Machine-learning estimates for materials that may not exist.

With ML-DFT-HSE06, we obtain for amorphous Si0.34Al0.31Y0.29Ti0.06O1.7 (remark: a learned potential made the glass) a predicted energy gap including band tails of 4.86 eV.
With ML-r²SCAN+rVV10, we obtain for a (3-11)-oriented CsRa4Si2H9 surface [P1, No. 1] a surface energy per unit area of 0.45 J/m2.
Calculations on amorphous Hf0.69Ti0.31O2 with ML-r²SCAN with HSE06's shift (remark: a learned potential made the glass; this method failed a lab check) yield a predicted E_Tauc of 4.28 eV.
Calculations on the junction between gallium arsenide and Al0.875Ga0.125As0.875Sb0.125 (substrate: GaAs0.5P0.5(001)) with ML-HSE06 + SOC (remark: this method failed a lab check) yield a conduction band lineup (Al0.875Ga0.125As0.875Sb0.125 measured from GaAs) of -0.22 eV.
Calculations on dilute-limit Mn incorporation in W [Pm-3n, No. 223] with ML-DFT-r2SCAN yield a solution energy referenced to the solute's elemental chemical potential of 0.48 eV.
Calculations on LaTaO4 [P21/c, No. 14] with ML-DFT-r2SCAN yield a direction-averaged coefficient of linear thermal expansion (CLTE) at 300 K of 6.8 ppm/K.
Calculations on SmV2O6 [C2/m] with ML-DFT-HSE06 yield a static dielectric constant κ of 14.8.
With ML-DFT-r2SCAN, we obtain for a (111)-oriented Ta2GeSi surface [Fm-3m, No. 225] a surface energy per unit area of 1.16 J/m2.